Surrogate-model predictions

- 2H-WSe2 [P63/mmc], Mo on W's site next to Re on W's site: ML-predicted hybrid DFT (HSE06) (remark: shallow levels aren't counted) (1+/0) level relative to the valence band maximum 1.06 eV
- corundum (aluminum oxide), Zn–F defect pair (Zn_Al–Fᵢ): ML-estimated hybrid DFT (HSE06) (remark: shallow levels aren't counted) (2+/1+) level relative to the valence band maximum 0.19 eV
- zinc-blende Si₀.₅Ge₀.₅, P–Na defect pair (P_Ge–Naᵢ), an ordered alloy: ML-estimated hybrid DFT (HSE06) (remark: shallow levels aren't counted) (2+/0) level relative to the valence band maximum 0.77 eV
- indium phosphide, Zr–Cr defect pair (Zr_In–Crᵢ): ML-estimated hybrid DFT (HSE06) binding energy of the complex for neutral pair from neutral constituents (positive means attraction) 0.22 eV
- silicon, Cᵢ diffusion, q=+2: estimated DFT (r2SCAN) migration barrier 0.79 eV
- alpha-quartz silica, Fe–Ge defect pair (Fe_Si–Ge_Si): ML-predicted hybrid DFT (HSE06) binding energy of the complex for Fe_Si⁰ + Ge_Si⁰ ⇌ (Fe_Si–Ge_Si)⁰ (positive means attraction) 0.06 eV
- boron nitride [P6₃/mmc, #194], Ruᵢ diffusion, hexagonal, q=0: ML-predicted DFT (r2SCAN) migration barrier 0.37 eV
- bixbyite yttria, I–Sb defect pair (I_O–Sb_Y): estimated hybrid DFT (HSE06) (remark: shallow levels aren't counted) (3+/1+) level relative to the valence band maximum 2.79 eV
- tantalum carbide [Fm-3m, #225], diffusion of the F_Ta-V_Ta complex, rock-salt: estimated DFT (r2SCAN) migration barrier 4.65 eV
- tin monoxide [P4/nmm, #129], Hfᵢ diffusion, tetragonal, q=+2: ML-estimated DFT (r2SCAN) migration barrier 1.4 eV
- zinc selenide, Feᵢ diffusion, q=+3: ML-DFT (r2SCAN) migration barrier 0.89 eV
- IGZO [P2/m, #10], Fe–Zr defect pair (Fe_Ga–Zr_Zn), an ordered alloy: ML-predicted hybrid DFT (HSE06) binding energy of the complex for EF at the VBM (positive means attraction) -0.23 eV
- HfO2 [Pca21], Sn on Hf's site next to Sn on Hf's site: ML-hybrid DFT (HSE06) binding energy of the complex for Sn_Hf²⁻ + Sn_Hf²⁻ ⇌ (Sn_Hf–Sn_Hf)⁴⁻ (positive means attraction) -0.18 eV
- zirconium silicate [I4₁/amd, #141], Asᵢ diffusion, zircon-type, q=+5: ML-DFT (r2SCAN) migration barrier 1.37 eV
- sinoite (disilicon dinitride oxide), Ag–Mg defect pair (Ag_Si–Mg_Si): ML-estimated hybrid DFT (HSE06) (remark: shallow levels aren't counted) (0/1-) level relative to the valence band maximum 1.54 eV
- baddeleyite (zirconium dioxide), C–Cl defect pair (Cᵢ–Clᵢ): estimated hybrid DFT (HSE06) binding energy of the complex for Cᵢ²⁻ + Clᵢ⁰ ⇌ (Cᵢ–Clᵢ)²⁻ (positive means attraction) 0.69 eV
- diamond (carbon), B–Co defect pair (B_C–Coᵢ): ML-estimated hybrid DFT (HSE06) binding energy of the complex for B_C¹⁻ + Coᵢ¹⁺ ⇌ (B_C–Coᵢ)⁰ (positive means attraction) 1.43 eV
- Ge [Fd-3m], K migration by the interstitial mechanism, diamond-cubic, charge +1: estimated hybrid DFT (HSE06) migration barrier 1.39 eV
- alpha-quartz germania [P3₁21, #152], Ca–F defect pair (Ca_Ge–F_O): ML-predicted hybrid DFT (HSE06) binding energy of the complex for Fermi level at the host's own trapped hole's level (positive means attraction) 0.58 eV
- beta-silicon nitride, In–Zr defect pair (In_Si–Zr_Si): estimated hybrid DFT (HSE06) (remark: shallow levels aren't counted) (2-/3-) level relative to the valence band maximum 5.43 eV
- 4H-SiC [P63mc], F on C's site next to S on C's site: ML-hybrid DFT (HSE06) binding energy of the complex for F_C¹⁻ + S_C⁰ ⇌ (F_C–S_C)¹⁻ (positive means attraction) 1.66 eV
- hafnon (hafnium silicate), Na–Sr defect pair (Na_Hf–Sr_Si): ML-predicted hybrid DFT (HSE06) (remark: shallow levels aren't counted) (0/1-) level relative to the valence band maximum 1.33 eV
- tungsten disulfide [P6₃/mmc, #194], Taᵢ diffusion, bulk 2H, q=+2: estimated hybrid DFT (HSE06) migration barrier 1.55 eV
- HfZrO4 [Pc], Lu on Hf's site next to interstitial Cu, an ordered alloy: surrogate hybrid DFT (HSE06) (remark: shallow levels aren't counted) (0/2-) level relative to the valence band maximum 4.91 eV